Estimated by a model fitted to DFT

We ran ML-predicted HSE06 hybrid DFT on the C-W pair (C_O–W_Hf) in monoclinic hafnia (P2_1/c, no. 14) and found that its binding energy (> 0 is attractive) for Fermi level at the host's own trapped hole's level is -2.31 eV.